Formula & Space group & System & Method & Result \\
\hline
C16H10CaP4O4Cu2 & P-1 & - & ML-r2SCAN+rVV10 & hole effective mass m_h* 8.2 mₑ \\
Hf2Zr6Fe & P-62m & (10-10) surface & ML-DFT-r2SCAN & surface energy γ 1.70 J/m2 \\